PbTiO3/La0.5Y0.5Al0.25Sc0.75O3 heterojunction, pseudomorphic on SrTiO3(001); an ML model of a dielectric-dependent hybrid + SOC (remark: this method failed a lab check); barrier height for electrons going from PbTiO3 to La0.5Y0.5Al0.25Sc0.75O3: 2.95 eV
PbTiO3/KNbO3 heterojunction, pseudomorphic on PrScO3(001); an ML model of a dielectric-dependent hybrid + SOC (remark: this method failed a lab check); barrier height for electrons going from PbTiO3 to KNbO3: -0.39 eV
PbTiO3/Bi0.5La0.5ScO3 heterojunction, pseudomorphic on K0.5Ag0.5SbO3(001); an ML model of a dielectric-dependent hybrid + SOC (remark: this method failed a lab check); barrier height for electrons going from PbTiO3 to La0.5Bi0.5ScO3: 1.20 eV
KNbO3/SrHfO3 heterojunction, pseudomorphic on LaAlO3(001); an ML model of a dielectric-dependent hybrid + SOC (remark: this method failed a lab check); barrier height for electrons going from KNbO3 to SrHfO3: 3.05 eV